triclinic ordered Mg$_{0.375}$Cd$_{0.625}$Sb (P1, No. 1), (010) slab
functional: ML-r2SCAN+rVV10
surface formation energy: 0.54 J m-2

orthorhombic Li$_4$HfSe$_4$ (Immm, No. 71)
functional: ML-DFT-r2SCAN
estimated electronic band gap: 1.61 eV

non-crystalline Te$_{29.6}$Bi$_{4.4}$O$_{65.9}$
functional: ML-r2SCAN+rVV10
remark: a learned potential made the glass
elastic modulus: 43.5 GPa

hexagonal potassium (P6$_3$/mmc, No. 194), dilute Ge solute
functional: ML-DFT-r2SCAN
solution energy relative to the elemental solute: 0.39 eV

monoclinic Y$_4$CoSe$_2$S (P2/m, No. 10)
functional: ML-DFT-r2SCAN
elastic shear modulus: 43.7 GPa

ReIn15Se16S8 (P1, no. 1), rhenium interstitial
functional: ML-DFT-HSE06
remark: further charges may be stable
(0/+) charge transition level above the VBM: 0.95 eV

Fe6N5O (C2/m)
functional: ML-DFT-r2SCAN
elastic shear modulus: 100 GPa

Heusler Co$_2$NbGa, (210) slab
functional: ML-RPBE
*HCOO adsorption energy ΔE from RPBE: -2.30 eV